ML-DFT (r2SCAN) predicts that As and Sb on each other's sites in BaGa7SbAs7 in P2/m (charge: 0) has a total energy change on exchanging the positions of two nearby atoms of -0.19 eV.

ML-r2SCAN with HSE06 band edges gives a N$_{\mathrm{O}}$ center in cubic O$_4$Sc$_2$Zn in Fd$\bar{3}$m, no. 227 (remark: further charges may be stable) an E(1-/0) - E$_{VBM}$ of 2.12 eV.